# ML estimates (not simulated directly)

According to ML-DFT (r2SCAN), PdBi2 on GaN(10-10) has an interface energy per unit area of 1.67 J/m2.

According to ML-DFT (r2SCAN), MgAg on H-terminated diamond(111) has an interface energy per unit area of -0.15 J/m2.